# Learned estimates of DFT results

Q: What does ML-r2SCAN with HSE06's shift give for Sr₀.₇₃Si₀.₂₇O₀.₆₃₅N₀.₄₂₃ glass (remark: a learned potential made the glass; this method failed a lab check)?
A: The predicted band gap energy by the Tauc method is 3.02 eV.

Q: What does ML-r2SCAN with HSE06's shift give for amorphous Mg58Al42 oxynitride with 46% N (remark: a learned potential made the glass; this method failed a lab check)?
A: The predicted band gap energy by the Tauc method is 3.31 eV.

Task: estimate the ML-r2SCAN with HSE06's shift result for As₁₉Se₇₄S₇ glass (remark: a learned potential made the glass; this method failed a lab check).
Answer: predicted band gap energy by the Tauc method 1.52 eV

Q: What does ML-r2SCAN with HSE06's shift give for amorphous Zr59Bi41 oxide (remark: a learned potential made the glass; this method failed a lab check)?
A: The predicted band gap energy by the Tauc method is 3.71 eV.

Q: What does ML-r2SCAN with HSE06's shift give for Ge₁₃Se₂₀S₆₇ glass (remark: a learned potential made the glass; this method failed a lab check)?
A: The predicted band gap energy by the Tauc method is 2.17 eV.

Task: estimate the ML-r2SCAN with HSE06's shift result for amorphous As79Zr21 oxide (remark: a learned potential made the glass; this method failed a lab check).
Answer: predicted band gap energy by the Tauc method 4.86 eV

Q: What does ML-r2SCAN with HSE06's shift give for Si₀.₅₁B₀.₄₉O₁.₂₃₃N₀.₃₄₈ glass (remark: a learned potential made the glass; this method failed a lab check)?
A: The predicted band gap energy by the Tauc method is 5.63 eV.

Q: What does ML-r2SCAN with HSE06's shift give for Si₀.₉₅Y₀.₀₅O₀.₇₇₁N₀.₈₀₃ glass (remark: a learned potential made the glass; this method failed a lab check)?
A: The predicted band gap energy by the Tauc method is 4.88 eV.

Q: What does ML-r2SCAN with HSE06's shift give for 65Sc₂O₃·35La₂O₃ glass (remark: a learned potential made the glass; this method failed a lab check)?
A: The predicted band gap energy by the Tauc method is 5.29 eV.

Q: What does ML-r2SCAN with HSE06's shift give for amorphous As28B9Se63 (remark: a learned potential made the glass; this method failed a lab check)?
A: The predicted band gap energy by the Tauc method is 1.70 eV.

Task: estimate the ML-r2SCAN with HSE06's shift result for 54.1SiO₂·17.6Al₂O₃·28.2ZrO₂ glass (remark: a learned potential made the glass; this method failed a lab check).
Answer: predicted band gap energy by the Tauc method 5.70 eV

Q: What does ML-r2SCAN with HSE06's shift give for 80.4ZrO₂·13.8TiO₂·5.8La₂O₃ glass (remark: a learned potential made the glass; this method failed a lab check)?
A: The predicted band gap energy by the Tauc method is 4.57 eV.

Task: estimate the ML-r2SCAN with HSE06's shift result for amorphous Co61Hf28Nb11 oxide (remark: a learned potential made the glass; this method failed a lab check).
Answer: predicted band gap energy by the Tauc method 4.04 eV

Q: What does ML-r2SCAN with HSE06's shift give for P₀.₆₅Al₀.₃₅O₁.₄₃₃N₀.₄₇₈ glass (remark: a learned potential made the glass; this method failed a lab check)?
A: The predicted band gap energy by the Tauc method is 5.93 eV.

Task: estimate the ML-r2SCAN with HSE06's shift result for 43ZrO₂·40.7HfO₂·12.2Al₂O₃·4.1Ta₂O₅ glass (remark: a learned potential made the glass; this method failed a lab check).
Answer: predicted band gap energy by the Tauc method 5.15 eV

Q: What does ML-r2SCAN with HSE06's shift give for 62.1TeO₂·32.6SiO₂·5.3B₂O₃ glass (remark: a learned potential made the glass; this method failed a lab check)?
A: The predicted band gap energy by the Tauc method is 3.73 eV.

Task: estimate the ML-r2SCAN with HSE06's shift result for Li₄₈Sn₈Se₄₄ glass (remark: a learned potential made the glass; this method failed a lab check).
Answer: predicted band gap energy by the Tauc method 2.20 eV

Q: What does ML-r2SCAN with HSE06's shift give for amorphous Zr62S38 oxide (remark: a learned potential made the glass; this method failed a lab check)?
A: The predicted band gap energy by the Tauc method is 5.21 eV.

Task: estimate the ML-r2SCAN with HSE06's shift result for 69.3ZrO₂·30.7Ta₂O₅ glass (remark: a learned potential made the glass; this method failed a lab check).
Answer: predicted band gap energy by the Tauc method 4.80 eV

Task: estimate the ML-r2SCAN with HSE06's shift result for 81.8In₂O₃·9.1BaO·9.1GeO₂ glass (remark: a learned potential made the glass; this method failed a lab check).
Answer: predicted band gap energy by the Tauc method 2.10 eV

Task: estimate the ML-r2SCAN with HSE06's shift result for Al₀.₃₆Zr₀.₃₄La₀.₃O₁.₃₈₆N₀.₁₈₉ glass (remark: a learned potential made the glass; this method failed a lab check).
Answer: predicted band gap energy by the Tauc method 4.20 eV

Q: What does ML-r2SCAN with HSE06's shift give for Si₀.₈₇Al₀.₁₃O₀.₃₅₂N₁.₀₅₅ glass (remark: a learned potential made the glass; this method failed a lab check)?
A: The predicted band gap energy by the Tauc method is 4.85 eV.

Q: What does ML-r2SCAN with HSE06's shift give for amorphous Ba27Rh36Si37 (remark: a learned potential made the glass; this method failed a lab check)?
A: The predicted band gap energy by the Tauc method is 2.53 eV.

Q: What does ML-r2SCAN with HSE06's shift give for 85.2Nb₂O₅·14.8ZnO glass (remark: a learned potential made the glass; this method failed a lab check)?
A: The predicted band gap energy by the Tauc method is 4.15 eV.

Q: What does ML-r2SCAN with HSE06's shift give for 39.9Al₂O₃·21SiO₂·19.6HfO₂·19.6ZrO₂ glass (remark: a learned potential made the glass; this method failed a lab check)?
A: The predicted band gap energy by the Tauc method is 5.68 eV.

Q: What does ML-r2SCAN with HSE06's shift give for 70.2HfO₂·23.4ZrO₂·6.4Al₂O₃ glass (remark: a learned potential made the glass; this method failed a lab check)?
A: The predicted band gap energy by the Tauc method is 5.35 eV.

Q: What does ML-r2SCAN with HSE06's shift give for 60TiO₂·40SiO₂ glass (remark: a learned potential made the glass; this method failed a lab check)?
A: The predicted band gap energy by the Tauc method is 4.37 eV.

Q: What does ML-r2SCAN with HSE06's shift give for Sb₃₃Te₂₈S₃₉ glass (remark: a learned potential made the glass; this method failed a lab check)?
A: The predicted band gap energy by the Tauc method is 0.99 eV.

Task: estimate the ML-r2SCAN with HSE06's shift result for amorphous Hf62La31Al7 oxide (remark: a learned potential made the glass; this method failed a lab check).
Answer: predicted band gap energy by the Tauc method 5.53 eV

Task: estimate the ML-r2SCAN with HSE06's shift result for amorphous Al61Mg39 oxynitride with 15% N (remark: a learned potential made the glass; this method failed a lab check).
Answer: predicted band gap energy by the Tauc method 4.33 eV

Q: What does ML-r2SCAN with HSE06's shift give for 65.3Nb₂O₅·34.7HfO₂ glass (remark: a learned potential made the glass; this method failed a lab check)?
A: The predicted band gap energy by the Tauc method is 4.22 eV.

Q: What does ML-r2SCAN with HSE06's shift give for amorphous Zr54Ti22Al13B11 oxide (remark: a learned potential made the glass; this method failed a lab check)?
A: The predicted band gap energy by the Tauc method is 4.40 eV.